# Values estimated by a neural network

At the ML-r²SCAN level, Pd₈Ni₂Se in C2/m, No. 12 shows a resistivity times mean free path along worst axis of 22.4 ×10⁻¹⁶ Ω m².
According to ML-r²SCAN, CeIn₂Al in P4/mmm, No. 123 has a resistivity times mean free path along worst axis of 16.3 ×10⁻¹⁶ Ω m².